Approximate values: calculated results with some random noise added.

The approximate r2SCAN functional places the migration barrier (in all three dimensions) for Si_i migration in boron nitride (F-43m, zinc-blende, doubly positive) at about 4.12 eV.
Evaluating the migration barrier (in all three dimensions) for Ag migration by the vacancy mechanism in Pt (Fm-3m, fcc, on Pt's site, paired with a vacancy of Pt) with approximate r2SCAN gives about 1.8 eV.
In the case of migration of the La_Ti–V_Ti pair in titanium(IV) oxide (I4_1/amd, anatase, net charge -5), the migration barrier (along [1 0 0]) from approximate HSE06 is about 1.92 eV.
With the approximate r2SCAN functional, the migration barrier (in all three dimensions) for Be_i migration in carbon (Fd-3m, diamond-cubic, doubly positive) works out to about 1.1 eV.
Property: migration barrier (along [0 1 0]); system: Sb_i migration in yttrium(III) fluoride (Pnma, orthorhombic, triply positive); approximate r2SCAN value: 1.5 eV.
The table lists the approximate r2SCAN migration barrier (in all three dimensions) for Sn migration by the interstitial mechanism in Cu2O (Pn-3m, cuprite, charge 0) (remark: The lowest form's or the saddle's largest moves, in the smaller cell and then in HSE06, add up to over 0.8 Å, so HSE06's value is less sure) as about 0.75 eV.
What does approximate r2SCAN give for the migration barrier (in all three dimensions) of He_i migration in SiGe (F-43m, ordered zinc-blende, net charge 0)? 0.9 eV.
If you need the migration barrier (in all three dimensions) for migration of the Pd_Ag–V_Ag pair in metallic silver (Fm-3m, fcc), approximate r2SCAN gives about 1.2 eV.
